GdAl35N36 (P21/m)
functional: ML-r2SCANh
static dielectric constant: 9.1

LuGaF6 (R-3, rhombohedral)
functional: ML-r²SCAN
static dielectric constant: 6.00

Ga4SnC4 (P63mc, hexagonal)
functional: ML-r²SCAN
static dielectric constant: 17.6

InGa2ScSe6 (Cm, monoclinic)
functional: ML-r²SCAN
static dielectric constant: 13.4